# Neural-network predictions for possibly hypothetical materials (not calculations)

1. GdAsO3 [#2]: ML-r2SCAN+U and HSE06 double refraction 0.102